A fitted model's guesses for known or invented materials (not calculations)

When K4Y3BiS8 in #166 is calculated with ML-r2SCAN+rVV10 shifted to the HSE06 gap, the birefringence in the long-wavelength limit is 0.15.
When SrCuF5 in #92 is calculated with ML-r2SCAN+U shifted to the HSE06 gap, the birefringence in the long-wavelength limit is 0.04.